{"compound": "Er7Rh2Se2", "space_group": "Imm2", "method": "ML-r2SCAN meta-GGA", "plasma frequency ωp [eV]": 1.76}
{"compound": "a-Hf₀.₅₈Si₀.₂₆Zr₀.₁Al₀.₀₆O₁.₉₇", "method": "ML-r²SCAN+rVV10", "remark": "a learned potential made the glass", "formation energy E_f [eV atom⁻¹]": -3.47}
{"compound": "La0.5Bi0.5ScO3/Sr0.5Ca0.5Zr0.5Hf0.5O3 on KNbO3(001)", "method": "an ML model of a dielectric-dependent hybrid + SOC", "remark": "this method failed a lab check", "valence band offset Ev(La₀.₅Bi₀.₅ScO₃) − Ev(Sr₀.₅Ca₀.₅Zr₀.₅Hf₀.₅O₃) [eV]": 1.34}
{"compound": "ordered SrSe₀.₇₅S₀.₂₅", "space_group": "I4", "method": "ML-HSE06 hybrid DFT", "optical permittivity ε_opt": 4.58}
{"compound": "A15 W", "system": "single tin impurity atom", "method": "ML-r2SCAN meta-GGA", "enthalpy of solution from the pure element [eV]": 1.64}
{"compound": "CdBi₄O₈", "space_group": "P1̄", "method": "ML-r2SCAN meta-GGA", "predicted bandgap [eV]": 1.26}
{"compound": "amorphous Be0.5Al0.5O1.5N0.17 on GaN", "method": "ML-r²SCAN with hybrid band edges", "remark": "a learned potential made the glass; this method failed a lab check", "conduction band offset Ec(Be₀.₅Al₀.₅O₁.₅N₀.₁₇) − Ec(GaN) [eV]": 2.80}
{"compound": "Li(110) on Ti-ended CaTiO3(010) (orthorhombic perovskite structure)", "method": "ML-r²SCAN+rVV10 with HSE06 band edges", "n-type SBH [eV]": -0.04}
{"compound": "Tl2CdO2", "space_group": "P-3m1", "system": "(10-10) surface", "method": "ML-r2SCAN meta-GGA", "IP [eV]": 4.49}
{"compound": "Sc₂SiAs(112) surface", "space_group": "I4₁/amd", "method": "an ML model of the study of adsorption in HSE06 (starting from r²SCAN's structures)", "HSE06 adsorption energy of H [eV]": -0.63}
{"compound": "orthorhombic La₃TaO₇ (110) covered by hexagonal NbN (101̄0)", "method": "ML-r²SCAN+rVV10", "remark": "this method failed a lab check", "work per unit area to separate the interface into two free surfaces [J/m²]": 1.14}
{"compound": "AlSi₃N₅", "space_group": "P1̄", "method": "ML-r2SCAN meta-GGA", "remark": "without LO-TO splitting", "highest Γ-point phonon frequency [cm-1]": 1113}
{"compound": "rhombohedral GeTe (112̄0) covered by tetragonal PbF₄ (001)", "method": "ML-r²SCAN+rVV10", "remark": "this method failed a lab check", "work per unit area to separate the interface into two free surfaces [J/m²]": 1.58}
{"compound": "Ir₂LiO₆", "space_group": "P4₂/mnm", "method": "ML-HSE06 hybrid DFT", "predicted bandgap [eV]": 0.04}
{"compound": "SnCdLi₂Te₃S(912) surface", "space_group": "Cm", "system": "from the bulk band edges", "method": "ML-r2SCAN meta-GGA", "IP [eV]": 5.68}
{"compound": "Imm2 Cu2GeTe3(121) on Cmcm Ta3N5(110)", "method": "ML-r²SCAN+rVV10 with HSE06 band edges", "remark": "this method failed a lab check", "n-type SBH [eV]": 0.39}
{"compound": "melt-quenched amorphous SiO₂-Al₂O₃-CaO (molar ratio 63.2:17:19.9)", "method": "ML-r²SCAN+rVV10", "remark": "a learned potential made the glass", "elastic modulus (E) [GPa]": 77}
{"compound": "MgCaF₄(101̄) surface", "space_group": "P2/m", "method": "ML-r²SCAN+rVV10", "IP [eV]": 8.54}
{"compound": "RhAuPt₂", "space_group": "P4/mbm", "method": "ML-r2SCAN meta-GGA", "predicted bandgap [eV]": 0.00}
{"compound": "interface of InₓGa₁₋ₓAs (x = 0.4375) with In₀.₁₈₇₅Al₀.₈₁₂₅As₀.₁₈₇₅Sb₀.₈₁₂₅, coherently strained to (001)-oriented GaSb", "method": "ML-HSE06 + SOC", "remark": "this method failed a lab check", "conduction band offset Ec(In₀.₁₈₇₅Al₀.₈₁₂₅As₀.₁₈₇₅Sb₀.₈₁₂₅) − Ec(In₀.₄₃₇₅Ga₀.₅₆₂₅As) [eV]": 1.31}
{"compound": "Au₂Ir₂RhNi", "space_group": "C2/m", "method": "ML-r2SCAN meta-GGA", "rigidity modulus [GPa]": 76}
{"compound": "NaK₂SbCl₆", "space_group": "P3̄m1", "method": "ML-r²SCAN+rVV10", "K0 [GPa]": 18.2}
{"compound": "PbYSr₂N(110) surface", "space_group": "I4mm", "method": "an ML model of the study of adsorption in HSE06+D4 (starting from r²SCAN+D4's structures)", "CO adsorption energy (HSE06+D4) [eV]": -1.43}
{"compound": "Pd₂Ti₂Lu₄Se₃O₁₂", "space_group": "P1̄", "method": "ML-r2SCAN meta-GGA", "optical permittivity ε_opt": 6.66}
{"compound": "interface of InₓGa₁₋ₓAs (x = 0.375) with GaAs₁₋ₓPₓ (x = 0.125), coherently strained to (001)-oriented In₀.₁₂₅Al₀.₈₇₅As", "method": "ML-HSE06 + SOC", "remark": "this method failed a lab check", "valence band offset Ev(In₀.₃₇₅Ga₀.₆₂₅As) − Ev(GaAs₀.₈₇₅P₀.₁₂₅) [eV]": 0.08}
{"compound": "TiNpBa₂O₆", "space_group": "Fm3̄m", "system": "Np interstitial (Npᵢ)", "method": "ML-r²SCAN with HSE06 band edges", "remark": "further charges may be stable", "charge-state transition level (0/+1) referenced to the VBM [eV]": 2.70}
{"compound": "amorphous La45Si31Y24 oxynitride with 37% N", "method": "ML-r2SCAN meta-GGA", "remark": "a learned potential made the glass", "energy of formation [eV atom⁻¹]": -2.70}
{"compound": "AuBaRbS₂(010) surface", "space_group": "Cmme", "method": "an ML model of the study of adsorption in HSE06+D4 (starting from r²SCAN's structures)", "adsorption energy of sulfur from HSE06 with the D4 dispersion correction [eV]": 0.43}
{"compound": "InMn₃", "space_group": "P4/mmm", "method": "ML-HSE06 hybrid DFT", "predicted bandgap [eV]": 0.00}
{"compound": "TaC (100)/MoTe₂ monolayer junction", "method": "ML-r²SCAN+rVV10", "rigid work of separation [J/m²]": 0.81}
{"compound": "Rb2ZrAs2", "space_group": "P42/mcm", "method": "ML-r²SCAN, without spin-orbit coupling, averaged at 300 K, over all directions", "average hole effective mass [m0]": 0.55}
{"compound": "In₂S₃", "space_group": "I4₁/amd", "system": "N at the S position (N(S))", "method": "ML-r²SCAN with HSE06 band edges", "remark": "further charges may be stable", "charge-state transition level (-1/0) referenced to the VBM [eV]": 0.50}